compound, symmetry, system, theory, result
Cu2ZrIn, "P6_3/mmc, hexagonal", -, ML-r2SCAN, small-sphere absorption in water over the 700–1350 nm range 4.87 μm²/μm³
CaLaAlS4, "P2_1/m, monoclinic", "(011) face, from the bulk band edges", ML-HSE06, electron affinity χ 3.02 eV
Sr8Ag5Hg2Sb7F10, Pmmn, -, ML-r2SCAN+rVV10, position of the reflectivity dip 544 nm
SrLaAu2, P4/mmm, -, ML-r2SCAN, volumetric mass density 9.5 g/cm3